Machine-learning estimates, not calculations

We ran ML-predicted HSE06 on a complex of Nb at a B site and O at a N site in zinc-blende BN and found that its binding energy of the pair in charge state -2 is 3.28 eV. When F at the O position next to an interstitial vanadium atom in Si2N2O (disilicon dinitride oxide) (space group Cmc21) is calculated with estimated HSE06, the binding energy (positive if they attract) (Fermi level at mid-gap) is 0.8 eV. We ran estimated HSE06 on Mn on the Hf site paired with Sr in place of one Hf atom in polar orthorhombic HfO2 and found that its binding energy (positive if they attract) (Mn_Hf(-2) + Sr_Hf(-2) → Mn_Hf–Sr_Hf(-4)) is -0.49 eV. We ran estimated HSE06 on the B_C-K_i pair in C (space group Fd-3m) and found that its binding energy of the neutral pair is 6.54 eV. When a nearest-neighbor pair of a Cu_i interstitial and substitutional Re on the Ga sublattice in alpha-GaN is calculated with ML-predicted HSE06, the energy released by the reaction Re_Ga(-1) + Cu_i(+1) + e⁻ → Re_Ga–Cu_i(-1) is 1.36 eV. We ran ML-predicted HSE06 on a complex of W substituting for Si and Br occupying one O site at nearest-neighbour separation in zircon-type HfSiO4 and found that its binding energy (positive if they attract) (Br_O(-1) + W_Si(-3) → Br_O–W_Si(-4)) is 0.74 eV. We ran surrogate HSE06 on the nearest-neighbour pair of an interstitial Fe atom and Cu at a site normally held by Ga in 3C-GaP and found that its binding energy (positive if they attract) (Fermi level at mid-gap) is 1.17 eV. We ran surrogate HSE06 on the C_Mg-Zn_Mg pair in rock-salt MgO and found that its binding energy (positive if they attract) (C_Mg(0) + Zn_Mg(0) → C_Mg–Zn_Mg(0)) is 0.77 eV. We ran estimated HSE06 on a nearest-neighbor pair of a N atom at an interstitial site and Zn in place of one Ga atom in zinc-blende GaAs and found that its binding energy for Zn_Ga(-1) + N_i(+1) → Zn_Ga–N_i(0) is 0.65 eV. When Sn substituting for Si in the first coordination shell of a single P atom replacing C in 3C-SiC (space group F-43m) is calculated with ML-HSE06, the binding energy evaluated at mid-gap is -0.26 eV. We ran estimated HSE06 on substitutional Ga on the Al site and one Re atom in place of a host Al atom side by side in α-Al2O3 and found that its neutral complex dissociation energy is 0.06 eV. When a nearest-neighbor pair of a nitrogen interstitial and a carbon atom occupying an oxygen site in monoclinic Ga2O3 is calculated with surrogate HSE06, the fixed-charge binding energy for C_O(0) + N_i(0) → C_O–N_i(0) is 1.67 eV. We ran surrogate HSE06 on Ca at a site normally held by Zr and Na on the Zr sublattice side by side in monoclinic ZrO2 and found that its binding energy of the complex formed via Ca_Zr(-2) + Na_Zr(-1) → Ca_Zr–Na_Zr(-3) is 0.44 eV. When a nearest-neighbor pair of In in place of one Al atom and F substituting for O in rhombohedral LaAlO3 (space group R-3c) is calculated with surrogate HSE06, the reaction energy gain for F_O(+1) + In_Al(+1) → F_O–In_Al(+2) is 0 eV. When the Si_Sn substitutional defect as a nearest neighbour of one Al atom in place of a host Sn atom in litharge-type SnO is calculated with estimated HSE06, the binding energy (positive if they attract) (Al_Sn(0) + Si_Sn(0) → Al_Sn–Si_Sn(0)) is 0.1 eV. When a missing zinc atom beside a sodium atom occupying a zinc site in crystalline InGaZnO4, with Ga and Zn ordered in rows is calculated with surrogate HSE06, the stabilization energy of the pair in Na_Zn(-1) + v_Zn(+1) → Na_Zn–v_Zn(0) is 0.91 eV. We ran surrogate HSE06 on the first-neighbour pair formed by F at a site normally held by As and one P atom in place of a host As atom in In0.5Ga0.5As, with In and Ga in alternate (001) planes (the real alloy is mostly random) and found that its stabilization energy of the pair in F_As(+2) + P_As(0) → F_As–P_As(+2) is 0.1 eV. We ran ML-HSE06 on Ti substituting for Al directly beside one Ni atom in an interstitial position in wurtzite AlN and found that its binding energy of the neutral pair is 0.56 eV. When an extra O atom between lattice sites paired with the Fe_i defect at nearest-neighbour distance in SiGe, ordered as zinc blende (the real alloy is random) is calculated with estimated HSE06, the binding energy, neutral complex from neutral partners is 0.39 eV. When Cd on Si's site next to interstitial H in silicon is calculated with ML-estimated HSE06, the charge-neutral pair binding energy is 1.86 eV. When a substitutional tellurium impurity adjacent to vanadium in an interstitial position in germanium is calculated with estimated HSE, the binding energy E_b (neutral defects, energy cost of separating the pair) is 0.64 eV. When the nearest-neighbour configuration of a vacancy left by a missing O atom and Sn occupying one Si site in α-quartz SiO2 is calculated with estimated HSE06, the binding energy for E_F pinned at the valence band's top is 1.24 eV. We ran ML-estimated HSE06 on La on Hf's site next to interstitial O in HfZrO4 (space group Pc) (an ordered alloy) and found that its neutral-state association energy is 0.81 eV. When As on Y's site next to P on Y's site in bixbyite Y2O3 is calculated with ML-estimated HSE06, the binding energy, neutral complex from neutral partners is 1.48 eV. We ran ML-HSE06 on La on W's site next to interstitial Be in bulk 2H-WSe2 and found that its energy lowering upon pairing, La_W(-1) + Be_i(+1) → La_W–Be_i(0) is 1.5 eV. We ran ML-predicted HSE06 on the Be_Zn-Ca_Zn pair in zinc-blende ZnSe and found that its binding energy (Fermi level at the conduction band's bottom) is 0.17 eV. When a N atom occupying an O site next to a Cl_i interstitial in rutile GeO2 is calculated with ML-predicted HSE06, the binding energy in the neutral charge state is 3 eV. When Re on Zn's site next to interstitial Mn in wurtzite ZnO is calculated with estimated HSE06, the binding energy (positive if they attract) (Re_Zn(+2) + Mn_i(+2) → Re_Zn–Mn_i(+4)) is -1.31 eV. We ran ML-HSE06 on a nearest-neighbor pair of O on the Ti site and B substituting for Sr in tetragonal SrTiO3 and found that its binding energy associated with B_Sr(+1) + O_Ti(-2) → B_Sr–O_Ti(-1) is 0.61 eV. When Hf on Be's site next to N on O's site in wurtzite BeO is calculated with estimated HSE06, the stabilization energy of the pair in Hf_Be(+2) + N_O(0) → Hf_Be–N_O(+2) is 0.34 eV.